Calculated results with some random noise added

compound  system  theory  remark  result
hexagonal GaN  Mg-on-Ga substitution in the first coordination shell of one Al atom in place of a host Ga atom  approximate HSE06  -  defect-pair binding energy for Al_Ga(0) + Mg_Ga(-1) → Al_Ga–Mg_Ga(-1) 0.39 eV
4H-SiC  P on C's site next to interstitial O  approximate HSE06  P_C–O_i(+1) is lower with its parts further apart  +1/-1 thermodynamic level (from VBM) 1.49 eV